compound  space group  method  width of the photon-energy range with hyperbolic dispersion [eV]
tetragonal ScGa9Ag2  P4/mmm, tetragonal  ML-DFT-r2SCAN  0.000
Sc4NSeP2  P2/m  ML-DFT-r2SCAN  0.002
monoclinic La2TiAu6  C2/m, monoclinic  ML-DFT-r2SCAN  0.000
rhombohedral Sc4Rh2PdCu  R-3m, rhombohedral  ML-DFT-r2SCAN  0.000
YVGa3Ir2Pt2  C2221  ML-DFT-r2SCAN  0.000
orthorhombic LaZn2In5  Immm, orthorhombic  ML-DFT-r2SCAN  0.000
orthorhombic BaZn4Ga2  Cmmm, orthorhombic  ML-DFT-r2SCAN  0.000
InIrGa3Ti  Pmma  ML-DFT-r2SCAN  0.000
V2Rh3Sn2  R-3m  ML-DFT-r2SCAN  0.000
orthorhombic ScTaTi2  Pmma, orthorhombic  ML-DFT-r2SCAN  0.000
monoclinic Tm5AuZn4  C2/m, monoclinic  ML-DFT-r2SCAN  0.000
tetragonal Sn2IrZn  P4/mmm, tetragonal  ML-DFT-r2SCAN  0.000
MgZr3Mn12Ge16  R-3m  ML-DFT-r2SCAN  0.000
orthorhombic LaAu2Ge  Cmcm, orthorhombic  ML-DFT-r2SCAN  0.000
AmAg4Te4S3  P4/nmm  ML-r2SCAN+rVV10  0.297
Ni3As2Te2  C2/m  ML-DFT-r2SCAN  0.000